Properties predicted by machine learning for possibly hypothetical materials (not first-principles results):

[ML-r2SCAN+U] Ca2CrTaO6 [P21/m]: hole mass = 6.2 m_e
[ML-r2SCAN+rVV10] triclinic C14H6K2O18Tb2 [P-1]: hole mass = 9.0 m_e
[ML-DFT (r2SCAN)] orthorhombic lithium barium gadolinium sulfide LiBaGdS3 [Cmcm]: hole mass = 1.18 m_e
[ML-r2SCAN+rVV10, averaged at 300 K] rhombohedral Ca2ZnP2O8 [R-3]: mean hole mass = 4.0 mₑ